# Approximate values from a learned model for materials that may not exist (not first-principles results)

ML-r2SCAN run on gold in titanium at 400 K finished: grain boundary segregation free energy = -0.36 eV
ML-r2SCAN run on oxygen in silver at 450 K finished: grain boundary segregation free energy = -0.40 eV
ML-r2SCAN run on Ir in Al at 650 K finished: grain boundary segregation free energy = -0.63 eV
ML-r2SCAN run on Sc in Cu at 750 K finished: grain boundary segregation free energy = -0.79 eV
ML-r2SCAN run on magnesium in tantalum at 800 K finished: grain boundary segregation free energy = -0.63 eV
ML-r2SCAN run on technetium in platinum at 400 K finished: grain boundary segregation free energy = 0.00 eV
ML-r2SCAN run on In in Ti at 600 K finished: grain boundary segregation free energy = -0.23 eV
ML-r2SCAN run on vanadium in platinum at 450 K finished: grain boundary segregation free energy = -0.01 eV
ML-r2SCAN run on K in Ta at 600 K finished: grain boundary segregation free energy = -1.77 eV
ML-r2SCAN run on titanium in gold at 600 K finished: grain boundary segregation free energy = -0.13 eV
ML-r2SCAN run on Cd in Ni at 600 K finished: grain boundary segregation free energy = -0.73 eV
ML-r2SCAN run on Zr in an hcp Co matrix (T = 750 K) finished: grain boundary segregation free energy = -0.89 eV
ML-r2SCAN run on lithium in silver at 800 K finished: grain boundary segregation free energy = -0.09 eV
ML-r2SCAN run on nickel in gold at 500 K finished: grain boundary segregation free energy = -0.16 eV
ML-r2SCAN run on zinc in palladium at 700 K finished: grain boundary segregation free energy = -0.11 eV
ML-r2SCAN run on iron in copper at 500 K finished: grain boundary segregation free energy = -0.15 eV